ML-DFT-r2SCAN predicts that Cs<sub>2</sub>NaGaF<sub>6</sub> (cesium sodium gallium fluoride) (No. 225) has a hole mass of 10.7 m_e.

ML-r2SCAN+rVV10 gives CaGeMn<sub>2</sub>Ra<sub>4</sub>S<sub>10</sub>Sr (No. 7) a hole mass of 7.4 m_e.

ML-DFT-r2SCAN predicts that Sr<sub>3</sub>Cu<sub>2</sub>O<sub>5</sub> (strontium copper oxide) (No. 71) has a hole mass of 0.94 m_e.

ML-DFT-r2SCAN predicts that Mg3Hf2CeN6 (P63mc) has a hole mass of 1.33 m_e.

ML-r2SCAN+rVV10 gives Tl<sub>4</sub>(CO<sub>3</sub>)<sub>2</sub>·3H<sub>2</sub>O (No. 15) a hole mass of 3.8 m_e.

ML-r2SCAN+rVV10 predicts that O<sub>5</sub>Sb<sub>2</sub>Se (No. 156) has a hole mass of 2.00 m_e.

ML-r2SCAN+rVV10 gives CsHg<sub>3</sub>Br<sub>7</sub> (cesium mercury bromide) (No. 12) a hole mass of 2.02 m_e.

ML-DFT-r2SCAN predicts that Dy<sub>4</sub>InSbSe<sub>9</sub> (No. 41) has a hole mass of 1.75 m_e.

ML-r2SCAN+rVV10 gives CaOs<sub>2</sub>S<sub>4</sub>SnTe<sub>3</sub> (No. 186) a hole mass of 1.35 m_e.

ML-DFT-r2SCAN gives Ca<sub>4</sub>S<sub>3</sub>Se<sub>2</sub>Sn (No. 166) a hole mass of 0.86 m_e.

ML-r2SCAN+U gives CdF<sub>12</sub>Mn<sub>3</sub>SrTl<sub>2</sub> (No. 38) a hole mass of 11.9 m_e.

ML-DFT-r2SCAN predicts that BaNiO2 (No. 2) has a hole mass of 3.3 m_e.